# A fitted model's guesses for possibly hypothetical materials

With ML-r2SCAN with HSE06's shift, we obtain for amorphous 65WO₃–35SiO₂ (mol%) (remark: a learned potential made the glass; this method failed a lab check) a predicted band gap energy by the Tauc method of 4.17 eV. Calculations on amorphous 75ZnO–14SiO₂–11WO₃ (mol%) with ML-r2SCAN with HSE06's shift (remark: a learned potential made the glass; this method failed a lab check) yield a predicted band gap energy by the Tauc method of 3.54 eV. Calculations on ditantalum boride/germanium(001) with ML-r2SCAN with HSE06 band edges (remark: this method failed a lab check) yield a φBn of 0.51 eV. Calculations on Ge₄LaPd₄Si₈Sr₃ (P4/mmm) with ML-r²SCAN yield an unscreened plasma frequency of 3.62 eV. With ML-r2SCAN+rVV10 with HSE06 band edges, we obtain for fluorite calcium fluoride (111) deposited on cubic ScNiBi(110) a hole barrier from the film into the substrate of -6.99 eV. With ML-r²SCAN, we obtain for As₃FS₇ (Cmmm) a predicted E_gap of 1.25 eV. Calculations on the quartz-type germanium dioxide (0001)–chromium(110) interface with ML-r2SCAN+rVV10 (remark: this method failed a lab check) yield an interface separation energy of 1.75 J/m². Calculations on the (151) face of K₂PdS (Cmcm) with ML-r²SCAN yield a γ_surf of 0.30 J/m². With ML-r²SCAN, we obtain for AcF₇Fr₂KScTe (Fm3̄m) a formation energy per atom of -3.44 eV per atom. With ML-GGA-PBEsol, we obtain for the (112) face of Br₄NaO₄ (I4/m) a workfunction of 5.65 eV. Calculations on In0.9375Ga0.0625As0.5625Sb0.4375/Al0.1875Ga0.8125Sb on GaSb(001) with ML-HSE06 + spin-orbit coupling (remark: this method failed a lab check) yield a hole barrier from the first layer into the second layer of -0.08 eV. Calculations on the In₀.₆₂₅Ga₀.₃₇₅As/In₀.₅₆₂₅Ga₀.₄₃₇₅As₀.₉₃₇₅P₀.₀₆₂₅ heterojunction, (001) orientation, at the in-plane lattice constant of In₀.₅Al₀.₅As with ML-HSE06 + spin-orbit coupling (remark: this method failed a lab check) yield a hole barrier from the first layer into the second layer of 0.05 eV. With ML-r2SCAN+rVV10 with HSE06 band edges, we obtain for a bismuth-on-selenium substitution in BePdSe₂ (P4̄m2) (at the defect's most favorable μ limit) (remark: further charges may be stable) a formation energy (EF = Eg/2) of 2.10 eV. With ML-r2SCAN+rVV10, we obtain for amorphous Al₀.₆₃Zr₀.₃₇O₀.₅₃₃N₀.₇₆₈ (remark: a learned potential made the glass) a mass density ρm of 4.20 g cm⁻³. Calculations on the (100) face of Ge₂Ni₃Sr (C2/m) with ML-GGA-PBEsol yield a γ_surf of 1.18 J/m². Calculations on GaO₂₄Rh₂Ta₃Zr₆ (C2/c) with ML-HSE yield a formation energy per atom of -2.90 eV per atom. Calculations on the aluminum arsenide/Zn₀.₃₁₂₅Cd₀.₆₈₇₅S heterojunction, (001) orientation, at the in-plane lattice constant of GaAs with ML-HSE06 + spin-orbit coupling (remark: this method failed a lab check) yield an electron barrier from the first layer into the second layer of -0.69 eV. With ML-r2SCAN+rVV10 with HSE06 band edges, we obtain for W(110) on CaWO4(001) (scheelite structure) a φBn of 1.36 eV. Calculations on As₂SW (C2/m) with ML-r²SCAN yield an unscreened plasma frequency of 3.41 eV. Calculations on the (101) surface of Ga2GeSe (I-42d) (from the bulk band edges) with ML-HSE yield an ionization potential (IP) of 5.08 eV. Calculations on CrF₆MnSb (C2/c) with ML-HSE yield a predicted E_gap of 2.76 eV. Calculations on a neutral missing oxygen atom in cuprous ferrite (P4₁2₁2) (O-rich) with ML-r²SCAN yield an E_form of 3.68 eV. With an ML model of a dielectric-dependent hybrid + spin-orbit coupling, we obtain for the lanthanum gallate/barium titanate heterojunction, (001) orientation, at the in-plane lattice constant of Ba₀.₅Pb₀.₅Hf₀.₅Ti₀.₅O₃ (remark: this method failed a lab check) an electron barrier from the first layer into the second layer of -1.97 eV. With ML-r²SCAN, we obtain for the (100) face of CdK₂S₂Se₂Si (Pbcm) (from the bulk band edges) an ionization potential (IP) of 5.43 eV.